ML estimates (not first-principles results).

At the ML-r2SCAN+rVV10 level, P in dilute solid solution in Sb (R-3m) shows a heat of solution from its element of 0.44 eV.
At the ML-DFT (r2SCAN) level, the (01-15) surface of NaSrF3 (R3c) shows an ionization potential of 7.18 eV.